CaPdZnGe (space group R3m) | ML-r²SCAN | VLT (10 nm film) 45.5 %
Hg3(BO3)2 (space group Pnnm), at 300 K | ML-r²SCAN+U | lattice thermal conductivity of a polycrystal with 100 nm grains 1.56 W/m·K
Zr3(AsO4)4(O2)2 (space group P-1) | ML-r²SCAN shifted to the HSE06 gap | n_∞ 1.66
CeIrGe3 (space group I4mm) | ML-r²SCAN | E(lowest non-FM order) − E(FM) -6 meV per magnetic atom
In2HgF8 (space group C2/m) | ML-r²SCAN shifted to the HSE06 gap | birefringence in the long-wavelength limit 0.041
BaCaMgTe3 (space group Pnma) | ML-r²SCAN | density 4.66 g/cm^3
CdGaSbSe (space group R3m) | ML-r²SCAN+rVV10 | estimated min. direct gap 0.59 eV
K2HI2O6N (space group P2_1) | ML-r²SCAN | estimated E_g^SOC 3.59 eV
Sc2Au3Si2 (space group Pbam) | ML-r²SCAN | DOS at the Fermi level 0.295 per eV per atom
Sr3Pd4Y2 (space group C2/m) | ML-r²SCAN | average sound velocity 1.98 km/s
ZnSi3 (space group Cmcm) | ML-r²SCAN | density 3.23 g/cm^3
Sb3ScSe6 (space group P2_1/m) | ML-HSE06 | normal-incidence reflectivity from ε_∞ 0.300